Estimates, from a fitted model

Columns: ML-estimated incompressibility [gigapascals]; ML-estimated thermal conductivity [W/(m K)]
YNi2.1Rh0.9B0.44 is 156 12.2
Zr2O3 (R-3c) is 184 9.7
TbK2F5 is 40.2 1.86
Ti2CSe is 172 21.2
SrBiO2(NO3) (Cm) is 44.5 1.23
K2CaMg2F8 is 60 2.41
RbFe3H6S2O14 is 52 3.40
TmGaO3 is 185 7.3
K4Cu3P2Pb2O12 is 44.7 1.86
Al2Si0.935O4.408F1.6H0.4 is 155 7.0
SrFeSbF is 60 2.43
ZnBiSeO (P4/nmm) is 70 1.21
Si2O is 66 20.6
V2AlO is 175 8.1
GaSi4AgO10 is 75 2.07
Ge2.9Si0.1N4 (P63/m) is 195 29.3